crystal; symmetry; case; functional; remark; result
Te; P3121; Cr on Te's site, in the growth that favours it most; ML-r²SCAN+rVV10 with HSE06 band edges; further charges may be stable; defect formation enthalpy with the Fermi energy at midgap 1.8 eV
KCoO2; R-3m; O vacancy, in the growth that favours it most; ML-r²SCAN with HSE06 band edges; further charges may be stable; defect formation enthalpy with the Fermi energy at midgap 2.2 eV
BiSbTe3; R3m; S_{i} defect; an ML model of the study of a defect (r²SCAN+rVV10, against HSE06's band edges); further charges may be stable; mid-gap defect formation energy in the most favourable chemical-potential limit 1.5 eV
PtTbSb; F-43m; C_{Sb} defect, under the most favorable growth conditions for the defect; ML-r²SCAN with HSE06 band edges; further charges may be stable; defect formation enthalpy with the Fermi energy at midgap 4.6 eV
Zn3CaO4; Cm; Zn_{i} defect, under the most favorable growth conditions for the defect; ML-r²SCAN with HSE06 band edges; further charges may be stable; defect formation enthalpy with the Fermi energy at midgap -0.6 eV
La12Li2Si6S9O23; I41/amd; Vac_{S} defect, under the most favorable growth conditions for the defect; ML-r²SCAN with HSE06 band edges; further charges may be stable; defect formation enthalpy with the Fermi energy at midgap 0.5 eV
RhAu7O12; P-1; F_{O} defect, under the most favorable growth conditions for the defect; ML-r²SCAN with HSE06 band edges; further charges may be stable; defect formation enthalpy with the Fermi energy at midgap 1.0 eV
Cd3ZnTe4; I-42m; Pb_{Cd} defect, under the most favorable growth conditions for the defect; ML-r²SCAN+rVV10 with HSE06 band edges; further charges may be stable; defect formation enthalpy with the Fermi energy at midgap 0.6 eV
CdTe; P63mc; Se_{Te} defect; an ML model of the study of a defect (r²SCAN+rVV10, against HSE06's band edges, with one trapped carrier's self-interaction removed); further charges may be stable; mid-gap defect formation energy in the most favourable chemical-potential limit 0.1 eV
Ag2Cu4TiZr2Li6S12; C2/m; P_{S} defect, under the most favorable growth conditions for the defect; ML-r²SCAN+rVV10 with HSE06 band edges; further charges may be stable; defect formation enthalpy with the Fermi energy at midgap 1.6 eV
SiS2; P-3m1; P on S's site; an ML model of the study of a defect (r²SCAN+rVV10, against HSE06's band edges); further charges may be stable; mid-gap defect formation energy in the most favourable chemical-potential limit 1.7 eV
Al2CaSiS6; P1; Si_{Ca} defect, under the most favorable growth conditions for the defect; ML-r²SCAN+rVV10 with HSE06 band edges; further charges may be stable; defect formation enthalpy with the Fermi energy at midgap 1.2 eV
Cs2Mg2W3O12; P213; W vacancy, in the growth that favours it most; ML-r²SCAN with HSE06 band edges; further charges may be stable; defect formation enthalpy with the Fermi energy at midgap 5.9 eV
GeSiO4; P3121; B_{Si} defect, under the most favorable growth conditions for the defect; ML-r²SCAN with HSE06 band edges; further charges may be stable; defect formation enthalpy with the Fermi energy at midgap 1.1 eV
MgLi2SiS4; Pmn21; H_{i} defect; an ML model of the study of a defect (r²SCAN, against HSE06's band edges); further charges may be stable; mid-gap defect formation energy in the most favourable chemical-potential limit 2.0 eV
Sb2Te3; R-3m; Sn on Sb's site; an ML model of the study of a defect (r²SCAN+rVV10, against HSE06's band edges); further charges may be stable; mid-gap defect formation energy in the most favourable chemical-potential limit -0.2 eV
In4HgP4S; R3m; N_{P} defect, under the most favorable growth conditions for the defect; ML-r²SCAN+rVV10 with HSE06 band edges; further charges may be stable; defect formation enthalpy with the Fermi energy at midgap 2.3 eV
Al2CdS4; Pmm2; Vac_{Cd} defect, under the most favorable growth conditions for the defect; ML-r²SCAN+rVV10 with HSE06 band edges; further charges may be stable; defect formation enthalpy with the Fermi energy at midgap 0.9 eV
Lu6Te19Br6O45; P-1; O_{i} defect, under the most favorable growth conditions for the defect; ML-r²SCAN with HSE06 band edges; further charges may be stable; defect formation enthalpy with the Fermi energy at midgap 0.8 eV
VCuO3; R-3; F_{O} defect, under the most favorable growth conditions for the defect; ML-r²SCAN with HSE06 band edges; further charges may be stable; defect formation enthalpy with the Fermi energy at midgap 0.6 eV
GaMgGdO4; Pnma; Vac_{Ga} defect, under the most favorable growth conditions for the defect; ML-r²SCAN with HSE06 band edges; further charges may be stable; defect formation enthalpy with the Fermi energy at midgap 3.1 eV
Cd2HgSeS2; Cmc21; Y_{Cd} defect, under the most favorable growth conditions for the defect; ML-r²SCAN+rVV10 with HSE06 band edges; further charges may be stable; defect formation enthalpy with the Fermi energy at midgap 0.5 eV
Li3SbS3; Pna21; S_{Li} defect, under the most favorable growth conditions for the defect; ML-r²SCAN+rVV10 with HSE06 band edges; further charges may be stable; defect formation enthalpy with the Fermi energy at midgap 1.6 eV
C10H10Br2O2; Cc; Hf_{i} defect; an ML model of the study of a defect (r²SCAN, against HSE06's band edges); further charges may be stable; mid-gap defect formation energy in the most favourable chemical-potential limit 6.3 eV
HoLiS2; R-3m; Li_{i} defect, under the most favorable growth conditions for the defect; ML-r²SCAN with HSE06 band edges; further charges may be stable; defect formation enthalpy with the Fermi energy at midgap -0.5 eV
SnGe2O6; C2/c; H_{i} defect; an ML model of the study of a defect (r²SCAN, against HSE06's band edges); further charges may be stable; mid-gap defect formation energy in the most favourable chemical-potential limit -0.5 eV
Ba4Sb6O19; I23; Sr_{Ba} defect, under the most favorable growth conditions for the defect; ML-r²SCAN with HSE06 band edges; further charges may be stable; defect formation enthalpy with the Fermi energy at midgap 0.3 eV
GaInSb2; P-4m2; Sb-site vanadium; an ML model of the study of a defect (r²SCAN+rVV10, against HSE06's band edges); further charges may be stable; mid-gap defect formation energy in the most favourable chemical-potential limit 2.2 eV
SiC; F-43m; Li_{i} defect; an ML model of the study of a defect (r²SCAN, against HSE06's band edges); further charges may be stable; mid-gap defect formation energy in the most favourable chemical-potential limit 0.8 eV
CdSi7P2; I-4m2; Cd-site vanadium; an ML model of the study of a defect (r²SCAN, against HSE06's band edges); further charges may be stable; mid-gap defect formation energy in the most favourable chemical-potential limit 1.4 eV
Al2SnSb2O6Br2; I41/amd; Vac_{Sn} defect, under the most favorable growth conditions for the defect; ML-r²SCAN with HSE06 band edges; further charges may be stable; defect formation enthalpy with the Fermi energy at midgap 2.0 eV
Li2SiSe2S; Cmc21; H_{i} defect; an ML model of the study of a defect (r²SCAN, against HSE06's band edges); further charges may be stable; mid-gap defect formation energy in the most favourable chemical-potential limit 1.7 eV